Predictions of a model fitted to DFT for known or invented materials

According to ML-r2SCAN+U, the Pb2TlZrKF10 (110) surface (space group P4/mmm, tetragonal) (from the bulk band edges) has an ionization potential of 6.78 eV.
According to ML-hybrid DFT (HSE06), K3Na4Si3BiF22 (space group Imm2, orthorhombic) has an electronic permittivity of 1.96.
According to ML-DFT (r2SCAN), the Er–GaN(0001) interface has an interface energy of -3.60 J/m².
At the ML model of a dielectric-dependent hybrid + spin-orbit coupling level, the Sr0.5Pb0.5Zr0.5Hf0.5O3/LaScO3 interface, strained to PbHfO3 (001) (remark: this method failed a lab check) shows a hole barrier from the first layer into the second of 0.75 eV.
At the ML-r2SCAN+D4 level, ErZn2 (space group P63/mmc) shows a shear modulus of 48.4 GPa.
According to ML-DFT (r2SCAN), the MgSiAs2 (102) surface (space group I-42d, tetragonal) has a surface energy of 0.76 J/m².
According to ML-G0W0 with spin-orbit coupling, Cu4Zn5HfK2O10 (space group C2/m, monoclinic) has a predicted band gap of 2.80 eV.
According to ML-r2SCAN on a learned potential's paths, O vacancy diffusion in Rh2Bi6Ba5K3O24 (space group Pm, monoclinic) (path: the easiest) has a migration barrier of 0.94 eV.
According to ML-hybrid DFT (HSE06), Pa2KO5F (space group P4/mmm, tetragonal) has a predicted band gap of 4.72 eV.
According to ML-DD-RSH-CAM, Mg on P's site in MgZnGe2P4 (space group I-4) (remark: further charges may be stable) has a transition level above valence band (0/-1) of 1.28 eV.
According to ML-DFT (r2SCAN), Na and N on each other's sites in Ti7NaN8 (space group Fm-3m, cubic) (charge: 0) has an energy to exchange two nearby atoms of 7.73 eV.
According to ML-DFT (r2SCAN), OsReC (space group P63mc, hexagonal) has a mean linear thermal expansion at 300 K of 4.2 ppm/K.
At the ML-r2SCAN+rVV10 level, InLiSrTe3 (space group P21/m, monoclinic) shows a mean electron mass of 0.35 electron masses.
According to ML-DFT (r2SCAN), Mg2Pt3 (space group P21/m, monoclinic) (remark: without LO-TO splitting) has a top optical phonon of 293 cm⁻¹.
According to ML-DFT (r2SCAN), CaLu2Si3O10 (space group R-3) has a hole mass of 5.8 m_e.
At the ML-r2SCAN+rVV10 level, Bi2Sn2Ag3Cu3S8 (space group P312, trigonal) shows a predicted band gap of 0.49 eV.
At the ML-r2SCAN with HSE06 band edges level, the Ti3Cu4–AlP(001) interface (remark: this method failed a lab check) shows an electron barrier of 0.52 eV.
At the ML-DFT (r2SCAN) level, the Ta3Pb/amorphous SiO2 interface (remark: a learned potential made the glass; this method failed a lab check) shows an effective work function of 4.27 eV.
At the ML-r2SCAN+rVV10 level, TaOF3 (space group Pmn21) shows a hole mass of 2.65 m_e.
According to ML-r2SCAN with hybrid band edges, an amorphous Si0.6Hf0.4O1.45N0.36 gate dielectric on Si (remark: a learned potential made the glass; this method failed a lab check) has an electron barrier of 1.82 eV.
At the ML-r2SCAN+rVV10 with HSE06 band edges level, zircon-type HfSiO4(110) on rhombohedral B6P(0001) shows a valence offset (film less substrate) of -3.26 eV.
At the ML-DD-RSH-CAM level, As vacancy in Ba5As2O2 (space group Ima2) (remark: further charges may be stable) shows a transition level above valence band (+1/0) of 1.85 eV.
At the ML-r2SCAN+rVV10 level, Ca2Br3F (space group C2/m, monoclinic) shows a mean electron mass of 0.71 electron masses.
At the ML-DFT (r2SCAN) level, amorphous SiO2/HfO2 with an oxide layer of 75% Pa and 25% Ga (remark: a learned potential made the glass; this method failed a lab check; the HfO2 is largely crystalline) shows a threshold shift of -0.133 V.